| formula | symmetry | theory | CB spin splitting [meV] |
|---|---|---|---|
| BrF3Pt | Cc | ML-r2SCAN + SOC | 26.5 |
| NO3Sr2Ta | Immm | ML-r2SCAN + SOC | 0.0 |
| sodium nickel hydride (Na2NiH4) | Pnma | ML-r2SCAN + SOC | 0.0 |
| Ra9Ge3TeO2 | C2/m | ML-r2SCAN + SOC | 0.0 |
| IInSe | P21/c | ML-r2SCAN + SOC | 0.0 |
| Ge3La6S14 | P3 | ML-r2SCAN + SOC | 0.4 |
| O16B10CdN6S2 | P-1 | ML-r2SCAN + SOC | 0.0 |
| Li2Na2PoSe4 | I-42m | ML-r2SCAN + SOC | 65.2 |
| thallium strontium titanium oxide (Tl2SrTiO4) | I-42m | ML-r2SCAN + SOC | 14.5 |
| BaCaZnAs2 | P21 | ML-r2SCAN + SOC | 0.0 |
| F6GeNi | R-3 | ML-r2SCAN + SOC | 0.0 |
| Be16H12O5V2 | P-1 | ML-r2SCAN + SOC | 0.0 |
| Li3Bi2InS6 | C2/m | ML-r2SCAN + SOC | 0.0 |
| strontium yttrium gallium oxide (SrYGa3O7) | P1 | ML-r2SCAN + SOC | 0.0 |
| SnPTe3 | R-3 | ML-r2SCAN + SOC | 0.0 |
| CaGeTe3 | P21/c | ML-r2SCAN + SOC | 0.0 |
| Br6GeNaSc | C2/c | ML-r2SCAN + SOC | 0.0 |
| C23H40Hf2O5 | P1 | ML-r2SCAN + SOC | 2.2 |
| N2TeTh2 | P42/nmc | ML-r2SCAN + SOC | 0.0 |
| thallium indium bromide (Tl4InBr5) | I4 | ML-r2SCAN + SOC | 40.0 |
| sodium silver tin fluoride (NaAgSnF6) | P-31c | ML-r2SCAN + SOC | 0.0 |
| CsAg3O2 | Ibam | ML-r2SCAN + SOC | 0.0 |
| O4PRbZn | P21 | ML-r2SCAN + SOC | 0.0 |
| AsK2S | P21/m | ML-r2SCAN + SOC | 0.0 |